Estimated by a model fitted to DFT

We ran ML-HSE06 on P on the Al sublattice and interstitial H on neighbouring sites in alpha-Al2O3 (remark: shallow levels aren't counted) and found that its CBM-referenced depth of ε(-1/-3) is 1.52 eV.

When La at a Zr site next to an O interstitial in Hf0.5Zr0.5O2 in hafnia's polar orthorhombic form, with Hf and Zr in alternate (001) planes is calculated with ML-estimated HSE06, the neutral-state association energy is 0.8 eV.

We ran estimated HSE06 on Ag substituting for Si next to Ga at a Si site in silicon (remark: shallow levels aren't counted) and found that its E(0/-1) − E_VBM is 0.66 eV.

When As at a site normally held by Hf in the first coordination shell of substitutional Si on the Hf site in monoclinic HfO2 (space group P21/c) is calculated with surrogate HSE06 (remark: shallow levels aren't counted), the transition level above valence band (-4/-5) is 5.57 eV.

When Y substituting for C next to one Cl atom in place of a host C atom in 4H-SiC (space group P63mc) is calculated with ML-HSE06, the binding energy (positive if they attract) (Cl_C(0) + Y_C(-1) → Cl_C–Y_C(-1)) is 0.73 eV.

When the nearest-neighbour configuration of the O-on-N substitution and substitutional Sb on the Al site in wurtzite AlN is calculated with estimated HSE06 (remark: shallow levels aren't counted), the ε(+1/-1) referenced to the valence band edge is 4.44 eV.